These calculated values have been blurred a little, so none is exact.

Within the approximate HSE06 approximation, the charge-state transition level (0/+) under the CBM for a H interstitial paired with a Li dopant on a Ga site (H_i–Li_Ga) in β-gallia (C2/m) takes the value about 3.6 eV.
If you need the charge-state transition level (2-/+) under the CBM for Si on Sc's site next to a vacancy of Sc in cubic Sc2O3 (Ia-3) (remark: the host may rearrange around Si_Sc–v_Sc(+1)), approximate HSE06 gives about 3.98 eV.
Next is an Y dopant on an Al site paired with a La dopant on an Al site (Y_Al–La_Al) in alpha-aluminium oxide (R-3c), where approximate HSE06 puts the charge-state transition level (+/2+) under the CBM at about 7.58 eV.
Q: What is the approximate HSE06 charge-state transition level (4-/3-) under the CBM for Ca on Y's site next to a vacancy of Y in cubic Y2O3 (Ia-3) (remark: Ca_Y–v_Y(-4) may not be converged)? A: 3.31 eV.
Based on approximate HSE06, the charge-state transition level (0/2+) under the CBM for Zn on Ga's site next to a vacancy of As in zinc-blende GaAs (F-43m) is estimated at 0.8 eV.
In the approximate HSE06 description of a Si dopant on a Zr site paired with an Al dopant on a Zr site (Si_Zr–Al_Zr) in monoclinic zirconium oxide (remark: the host may rearrange around Al_Zr–Si_Zr(+1)), the charge-state transition level (0/+) under the CBM is about 4.17 eV.
Using approximate HSE06, we find that the charge-state transition level (-/0) under the CBM for a vacant Ga site paired with a Mg dopant on a Ga site (Va_Ga–Mg_Ga) in wurtzite gallium(III) nitride (remark: the host may rearrange around Mg_Ga–v_Ga(0); Mg_Ga–v_Ga can rearrange into a lower defect) is 1.66 eV.
Q: What is the approximate HSE06 charge-state transition level (-/0) under the CBM for Hf on Al's site next to Zn on Al's site in wurtzite AlN (P63mc)? A: about -0.11 eV.
